Estimates for ideal, clean interfaces

We ran ML-estimated r2SCAN+rVV10 on a hexagonal Co(0001)/rhombohedral BaSnF₆(112̄0) stack (remark: this method failed a lab check: work of separation) and found that its interface separation energy is 0.37 J m-2.
When an inverse perovskite Ti₃InN(100)/cubic SrMg(100) stack is calculated with ML-estimated r2SCAN+rVV10, the interface separation energy is 1.96 J m-2.